Predictions of a model fitted to DFT for known or invented materials (not first-principles results)

According to ML-r²SCAN + SOC, SSeSr2 in R-3m, no. 166 has a bandgap (r2SCAN, SOC included) of 2.6 eV.
At the ML-r²SCAN + SOC level, F18Sb3Tl in P-3, no. 147 shows a bandgap (r2SCAN, SOC included) of 3.5 eV.